a-Zr65W32Al3 | ML-r2SCAN meta-GGA (remark: a learned potential made the glass; the modulus is about 15% above a fully relaxed glass's) | modulus of elasticity 88 GPa
FrCs3TaNb3O12 (P2_1/c) | ML-r2SCAN meta-GGA | modulus of rigidity (G) 23 GPa
Au3Cd (Pm-3m), (110) face | ML-r2SCAN meta-GGA | surface energy 0.9 J/m^2
NbVO3F4 (Pm) | ML-HSE06 hybrid DFT | estimated electronic band gap 4.0 eV
Sc2TiPdCu2Rh3 (Amm2) | ML-r2SCAN meta-GGA | ħω_p 3.3 eV
andalusite (Al2SiO5), samarium dopant on an aluminum site, in the growth regime where the defect forms most readily | ML-r2SCAN with HSE06 band edges (remark: further charges may be stable) | defect formation energy with E_F halfway between the VBM and CBM 2.6 eV
Ni8In2As (P4/mmm) | ML-r2SCAN meta-GGA | modulus of rigidity (G) 69 GPa
melt-quenched amorphous 64.2SiO2-15.8TiO2-14.7SrO-5.3B2O3 (mol%) | ML-r2SCAN+rVV10 (remark: a learned potential made the glass) | ΔE_form -3.0 eV atom⁻¹
melt-quenched amorphous 55.1SnO2-22.5In2O3-19.6La2O3-2.9Ga2O3 (mol%) | ML-r2SCAN+rVV10 (remark: a learned potential made the glass) | mass density (ρ) 6.5 g/cm^3
trigonal CaCd2Sb2 (0001) contacted by MgCu2-type YNi2 (111) | ML-r2SCAN+rVV10 with HSE06 band edges (remark: this method failed a lab check) | n-type barrier height 0.3 eV
RaEu2F8 (C2/m) | ML-HSE06 hybrid DFT | estimated electronic band gap 5.0 eV
Ba3PtZrSe6 (Cc) | ML-HSE06 hybrid DFT | estimated electronic band gap 2.0 eV
V7Rh (Pm-3) | ML-r2SCAN meta-GGA | ħω_p 4.0 eV
melt-quenched amorphous As39Ge29Se32 | ML-r2SCAN+rVV10 (remark: a learned potential made the glass) | mass density (ρ) 4.7 g/cm^3
La2ZnVO6 (P2_1/c) | ML-r2SCAN+U | electron band mass 7 m_0
C7H6ClN5Zn (Cc) | ML-HSE06 hybrid DFT | estimated electronic band gap 4.8 eV
crystalline AlW deposited on Al2O3 | ML-r2SCAN meta-GGA (remark: a learned potential made the glass) | rigid work of separation 2.3 J/m^2
CsYS2 (R-3m), temp. 300 K | ML-r2SCAN+rVV10 | κ_L (isotopically pure) 4 W/mK
Ni2MoO6 (P6_322) | ML-r2SCAN+U | enthalpy of formation -1.3 eV atom⁻¹
Si10Tc5Ir2Rh3 (Fm-3m), (311) face | ML-RPBE | ΔE_O (RPBE) -0.4 eV
1L-MoSSe (S side down)/IrO2 (110) interface | ML-r2SCAN+rVV10 with HSE06 band edges (remark: this method failed a lab check) | n-type barrier height 1.2 eV
Y8Co2Ru (C2/m) | ML-r2SCAN meta-GGA | ħω_p 1.7 eV
Ta7Zn2B2Mo7 (P4/mnc), interstitial Mo diffusion, path: the easiest | ML-r2SCAN on a learned potential's paths | migration barrier 0.5 eV
Zr5Ge2As (I4/mcm) | ML-DFT (PBEsol) | enthalpy of formation -0.9 eV atom⁻¹